## RuTeS (Pbca)
ML-r2SCAN+rVV10 results
formation energy: -0.51 eV/atom

## Co(0001) on Bi2O3(010) (bismite structure)
ML-r2SCAN+rVV10 results
remark: this method failed a lab check
work of separation: 1.01 J/m²

## monoclinic AgNb<sub>3</sub>O<sub>8</sub> (No. 14)
ML-r2SCAN, quasi-harmonic to first order results
mean linear thermal expansion at 300 K by r2SCAN: 7.0 10⁻⁶/K

## tetragonal Na<sub>2</sub>AgPS<sub>4</sub> (No. 82)
ML-r2SCAN+rVV10 results
bulk modulus: 34.8 GPa

## monoclinic Ag<sub>7</sub>Cu<sub>6</sub>F<sub>19</sub> (No. 14)
ML-DFT (r2SCAN) results
formation energy: -1.51 eV/atom

## trigonal AgY<sub>2</sub>O<sub>6</sub> (No. 162), T/K = 300
ML-DFT (r2SCAN) results
isotopically pure lattice thermal conductivity: 5.4 W/(m K)

## rhombohedral CdCN<sub>2</sub>(01-12) contacted by orthorhombic RuB<sub>2</sub>(001)
ML-r2SCAN+rVV10 with HSE06 band edges results
remark: this method failed a lab check
electron barrier: 1.77 eV

## a-Si<sub>0.5</sub>K<sub>0.33</sub>Mg<sub>0.17</sub>O<sub>1.335</sub>
ML-r2SCAN with HSE06's shift results
remark: a learned potential made the glass; this method failed a lab check
estimated Tauc gap: 5.68 eV

## Ta5Zn2CuSn3Rh (P63/mcm)
ML-r2SCAN, quasi-harmonic to first order results
mean linear thermal expansion at 300 K by r2SCAN: 8.8 10⁻⁶/K

## monoclinic SrNi<sub>2</sub>P<sub>3</sub> (No. 14)
ML-DFT (r2SCAN) results
shear modulus: 35.6 GPa

## KNbO<sub>3</sub>/Y<sub>0.5</sub>Bi<sub>0.5</sub>Al<sub>0.25</sub>Sc<sub>0.75</sub>O<sub>3</sub> interface grown on NaTaO<sub>3</sub>(001)
an ML model of a dielectric-dependent hybrid + SOC results
remark: this method failed a lab check
electron barrier from the first layer into the second: 2.17 eV

## orthorhombic Sr<sub>5</sub>P<sub>4</sub> (No. 62)
ML-hybrid DFT (HSE06) results
estimated band gap: 1.67 eV

## a-La<sub>0.47</sub>Hf<sub>0.38</sub>Si<sub>0.15</sub>O<sub>x</sub>N<sub>y</sub> (N/(N+O) = 0.5)
ML-DFT (r2SCAN) results
remark: a learned potential made the glass
static dielectric constant: 23.3

## orthorhombic AgScSnS<sub>3</sub> (310) (No. 63), from the bulk band edges
ML-DFT (r2SCAN) results
ionization energy: 5.25 eV

## Na2Te6As2PtPb (C2/c)
ML-r2SCAN+rVV10 results
formation energy: -0.42 eV/atom

## GaTi17O36 (Cmmm)
ML-DFT (r2SCAN) results
bulk modulus: 225 GPa

## amorphous Zn72Lu28 oxide
ML-DFT (r2SCAN) results
remark: a learned potential made the glass
static dielectric constant: 13.6

## Ca2Rh3AlPd4 (P-4m2)
ML-DFT (r2SCAN) results
plasma frequency: 3.41 eV

## orthorhombic PbHfO<sub>3</sub> (No. 38), Pb vacancy hopping, ion charge: 2, path: the easiest
ML-HSE06 on a learned potential's paths results
migration barrier: 3.06 eV

## a-In<sub>0.7</sub>Ga<sub>0.3</sub>O<sub>1.5</sub>/GaN stack
ML-r2SCAN with hybrid band edges results
remark: a learned potential made the glass; this method failed a lab check
electron barrier: -1.30 eV

## CdZnSe2 (P3m1), at 300 K
ML-r2SCAN+rVV10 results
isotopically pure lattice thermal conductivity: 5.8 W/(m K)

## Li(110) in contact with B-terminated HfB<sub>2</sub>(0001)
ML-r2SCAN+rVV10 results
remark: this method failed a lab check
work of separation: 3.95 J/m²

## Ni3ZrO5 (P-1)
ML-r2SCAN+U results
estimated band gap: 3.08 eV

## hexagonal GaN(10-10)/monoclinic Nb<sub>2</sub>Se<sub>3</sub>(10-1) interface
ML-r2SCAN+rVV10 results
remark: this method failed a lab check
work of separation: 0.66 J/m²